These calculated values have been blurred a little, so none is exact

1. monoclinic HfO2, lanthanum at a hafnium site next to a Ta_Hf substitution: approximate HSE06 (remark: the host may rearrange around La_Hf–Ta_Hf(+2)) +2/+1 level, VBM-referenced 0.95 eV